Approximate values from a learned model for possibly hypothetical materials:

ML-r²SCAN+rVV10 predicts that amorphous In51Bi38Ga11 oxide (remark: a learned potential made the glass) has an average bond length d_avg of 2.18 Å.
ML-r²SCAN with HSE06 band edges predicts that N on the W site in monoclinic ScWN3 (scandium tungsten nitride) [P2_1/m] (remark: further charges may be stable) has a trap depth E_c − E_t (0/1−) of 1.3 eV.
ML-r2SCAN gives orthorhombic Sr-Cu-Pt compound Sr4CuPt3 [Pmm2] a formation energy with SOC of -0.7 eV/atom.
ML-r²SCAN+rVV10 predicts that KAgTe [Pnma] (at 300 K) has a percent of lattice heat conduction due to interband phonon tunneling of 24.